{"formula": "CrPdTc6", "sg": "P4/mmm", "xc": "ML-r2SCAN", "reflectance (λ = 550 nm) [%]": 68}
{"formula": "Ag3Pt2Sr", "sg": "C2/c", "xc": "ML-r2SCAN", "reflectance (λ = 550 nm) [%]": 52}
{"formula": "Ir2NiRh3", "sg": "P4/mmm", "xc": "ML-r2SCAN", "reflectance (λ = 550 nm) [%]": 78}
{"formula": "Ge4NdNi8Sr7", "sg": "P2_12_12", "xc": "ML-r2SCAN", "reflectance (λ = 550 nm) [%]": 48}
{"formula": "GaNbPdRh", "sg": "F-43m", "xc": "ML-r2SCAN", "reflectance (λ = 550 nm) [%]": 50}
{"formula": "Cu2In4Ni2PdTi", "sg": "P-4m2", "xc": "ML-r2SCAN", "reflectance (λ = 550 nm) [%]": 58}
{"formula": "As4MgSn", "sg": "C2/m", "xc": "ML-r2SCAN", "reflectance (λ = 550 nm) [%]": 45}
{"formula": "Pt9SbAl2", "sg": "P4/mmm", "xc": "ML-r2SCAN", "reflectance (λ = 550 nm) [%]": 61}